Estimated by a model fitted to DFT

At the ML-HSE06 level, Al on Hf's site next to Hf on O's site in Hf0.5Zr0.5O2 in hafnia's polar orthorhombic form, with Hf and Zr in alternate (001) planes (remark: shallow levels aren't counted) shows a E(-1/-2) − E_VBM of 5.04 eV.
At the surrogate HSE06 level, Sc occupying one Al site in the first coordination shell of the Nb-on-Al substitution in alpha-Al2O3 (remark: shallow levels aren't counted) shows a transition level above valence band (-2/-3) of 8.09 eV.
At the estimated HSE06 level, Mn at a Si site next to a Se_N substitution in β-Si3N4 (remark: shallow levels aren't counted) shows a 0/-1 level, VBM-referenced of 2.66 eV.
According to ML-HSE06, the Cd_Sn-Sr_Sn pair in rutile SnO2 (remark: shallow levels aren't counted) has a ε(0/-1) − E_V of 1.1 eV.